crystal  symmetry  method  ħω_p [eV]
Cu1 Ge1 Hf2  P2_1/m  ML-r2SCAN  3.77
In2GaSe4  I-42m  ML-r²SCAN+rVV10  3.11
MgCuAg14  Amm2  ML-r2SCAN  7.57
Sn1 Sr5  Cmmm  ML-r2SCAN  1.89